Surrogate-model predictions for possibly hypothetical materials (not simulated directly):

ML-r²SCAN run on Cu₃CrO₆ (space group Cmc2₁) finished: effective hole mass = 5.6 m0